Estimated by a model fitted to DFT

## bixbyite In₂O₃ (space group Ia-3, #206), potassium–fluorine defect pair (Kᵢ–Fᵢ)
estimated DFT-HSE06 results
remark: shallow levels aren't counted
E(+1/0) - E_VBM: 0.58 eV